Estimates, from a fitted model

Columns: ML-estimated fundamental gap [eV]; ML-estimated bulk modulus B [gigapascals]; ML-estimated Young's modulus [GPa]; ML-estimated thermal conductivity [W/m·K]
Fe₃B(SeO)₃, 1.09, 44, 53, 3.5
Rb₃Li₄Bi₇O₁₄, 2.79, 31, 44.3, 1.1
IrAs₁.₈Sb₀.₂, 0.97, 170, 250, 13
SbPdSe₂, 0.68, 55, 58, 2.0
Tl₂SeBr₆ (No. 128), 2.07, 19, 21.3, 0.48
TbH₃, 2.51, 90, 128, 6.2
Si₃Ag₂Te₇, 1.39, 25, 30.9, 0.9
EuAg₂SnSe₄ (No. 40), 1.60, 38, 38.8, 0.52
Ca₂TbTaO₆ (No. 14), 4.47, 150, 201, 2.4
Ir₀.₃Rh₀.₇I₃ (No. 12), 1.10, 20, 30.3, 1.1
RbV(CuTe2)2, 0.67, 20, 25.4, 1.1
Mn₅SeTe₄, 1.90, 39, 43.5, 1.9
InSb0.11P0.89, 1.09, 66, 80, 13
CdS0.99O0.01, 2.40, 61, 47.2, 11
Mn₀.₂₂TePb₀.₇₈, 0.47, 37, 49.5, 1.0
Hg₅AlInTe₈, 0.73, 34, 36.9, 0.57
P1.8Sb0.2Se3, 2.11, 18, 26.6, 1.3
Cu₂Sn₀.₆₉Si₀.₃₁S₃, 1.35, 75, 75, 1.8
NaTiBiS₂O₆, 2.53, 59, 83, 1.4
NdFeZr₄N₄O₅, 1.63, 180, 227, 2.8
TaBe₂BiS₆, 1.57, 38, 59, 1.2
NbCu₀.₆Ag₂.₄Se₄, 1.98, 26, 33.8, 0.9
As₂Be₀.₀₅Zn₂.₉₅ (No. 206), 1.03, 66, 79, 2.6